This document contains no calculations or measurements, only machine-learned estimates of what each named method would give. Some random noise has been added.

In the case of Au(001) on rutile-type IrO2(101) with F at a coverage of 0.92 ML between them (remark: this method has passed no lab check, and failed one on pairs that react), the relaxed separation energy per unit area from ML-r2SCAN+rVV10 is 2.09 J/m2.
Result for an interface holding 1.3e15 atoms/cm² of H between Nb(110) and CaF2(111) (fluorite structure) (remark: not checked against measurements), ML-r2SCAN level, interfacial work of separation (both surfaces relaxed, impurity retained by the one that binds it more strongly): about 0.2 J/m2.
As for the Rh(001)/monazite-type LaPO4(010) boundary decorated with H at an areal density of 7.0 nm^-2 (remark: not checked against measurements), the relaxed separation energy per unit area with ML-r2SCAN comes out at 0.3 J/m2.
We consider W(110) deposited over S at a coverage of 0.82 ML on fluorite-type CaF2(111) (remark: not checked against measurements), for which the ML-r2SCAN work of separation (relaxed, with the impurity staying on whichever surface gives the lower energy) is 0.1 J/m2.
As for the Ni(001)-on-Y2SiO5(-111) (X2 oxyorthosilicate structure) interface carrying 4.0e14 Al atoms per square centimetre (remark: not checked against measurements), the film-substrate work of separation (including relaxation, with the impurity remaining on the surface where it is more stable) with ML-r2SCAN comes out at about 1.2 J/m².
